Machine-learning estimates for known or invented materials:

ML-r2SCAN meta-GGA gives Be2CrMg in Fm-3m, #225 a net magnetic moment of 0.034 μB per atom.
ML-r2SCAN meta-GGA gives FeMoTa2 in P4/mmm, #123 a Debye temperature of 331 K.